Machine-learning estimates, not calculations

ML-predicted r2SCAN+rVV10 predicts that ThSe₂(100) [Pnma] on SrZn₂P₂(101̄1) [P3̄m1] has a separation work of 0.45 J m-2. ML-predicted r2SCAN+rVV10 predicts that Pmmn Cu3Sn(001) on P6/mmm LaCu2(0001) has a separation work of 2.26 J m-2. ML-predicted r2SCAN+rVV10 predicts that Ta₂Se(001) [P4/nmm] on BaI₂(100) [Pnma] (remark: this method failed a lab check: work of separation) has a separation work of 0.23 J m-2. ML-predicted r2SCAN+rVV10 predicts that Fd-3m PrPt2(110) on Pm-3m VRh3(110) has a separation work of 4.38 J m-2. ML-predicted r2SCAN+rVV10 gives NbSe₂(0001) [P6₃/mmc] on InSiTe₃(0001) [P3̄1m] (remark: this method failed a lab check: work of separation) a separation work of 0.33 J m-2. ML-predicted r2SCAN+rVV10 gives P21/c Co2Al9(011) on I-42d CdGeAs2(100) (remark: this method failed a lab check: work of separation) a separation work of 1.67 J m-2. ML-predicted r2SCAN+rVV10 gives Cmcm Hf3AlN(001) on P63mc GaN(0001)B (remark: this method failed a lab check: work of separation) a separation work of 3.33 J m-2. ML-predicted r2SCAN+rVV10 predicts that Pm-3m NdHg(100) on Cmcm Sr3Sn2O7(100) (remark: this method failed a lab check: work of separation) has a separation work of 1.34 J m-2. ML-predicted r2SCAN+rVV10 predicts that BaGeF₆(101̄0) [R3̄m] on HfZrO₄(001) [P1̄] [baddeleyite (001)] has a separation work of 0.69 J m-2. ML-predicted r2SCAN+rVV10 gives BaSnO₃(110) [Pm3̄m] on Mg₂Sn(110) [Fm3̄m] a separation work of 1.91 J m-2. ML-predicted r2SCAN+rVV10 predicts that P63/mmc Pt2Si3(0001) on Pnma Ir2Si(001) has a separation work of 3.36 J m-2. ML-predicted r2SCAN+rVV10 predicts that YZn(100) [Pm3̄m] on Y₃TaO₇(100) [C222₁] (remark: this method failed a lab check: work of separation) has a separation work of 1.57 J m-2. ML-predicted r2SCAN+rVV10 gives ZnAl₂Se₄(100) [I4̄] on ZnSiAs₂(100) [I4̄2d] a separation work of 0.83 J m-2. ML-predicted r2SCAN+rVV10 gives P63/mmc La(0001) on Pnma Ca2Sn(100) (remark: this method failed a lab check: work of separation) a separation work of 1.2 J m-2. ML-predicted r2SCAN+rVV10 gives PtTe₂(0001) [P3̄m1] on Ba₂ZnBi₂(011) [Ibam] (remark: this method failed a lab check: work of separation) a separation work of 0.7 J m-2. ML-predicted r2SCAN+rVV10 gives MoO₂(100) [P4₂/mnm] on CdO(100) [Fm3̄m] (remark: this method failed a lab check: work of separation) a separation work of 0.58 J m-2. ML-predicted r2SCAN+rVV10 gives F-43m CuCl(100) on F-43m BN(100) a separation work of 1.22 J m-2. ML-predicted r2SCAN+rVV10 gives TiSi(110) [Pnma] on Pt₂B(0001) [P6₃/mmc] a separation work of 3.54 J m-2. ML-predicted r2SCAN+rVV10 gives Ir₂Si(010) [Pnma] on CoPt(001) [P4/mmm] a separation work of 5.37 J m-2. ML-predicted r2SCAN+rVV10 gives Hf₃Te₂(001) [I4/mmm] on Ba₃GeO(010) [Pnma] (remark: this method failed a lab check: work of separation) a separation work of 0.68 J m-2. ML-predicted r2SCAN+rVV10 predicts that Ba₃As₂O₈(011̄2) [R3̄m] on Cu₃VSe₄(110) [P4̄3m] has a separation work of 1 J m-2. ML-predicted r2SCAN+rVV10 predicts that the CuPd(110)/TiSi₂(010) (C54 type) interface (remark: this method has passed no lab check, and failed one on pairs that react) has an ideal work of separation (W_sep) of 3.65 J m-2. ML-predicted r2SCAN+rVV10 gives Fe₄N(110) [Pm3̄m] on Mo(111) [Im3̄m] a separation work of 4.86 J m-2. ML-predicted r2SCAN+rVV10 gives CuAu₃(100) [Pm3̄m] on BaHBr(001) [P4/nmm] (remark: this method failed a lab check: work of separation) a separation work of 0.55 J m-2.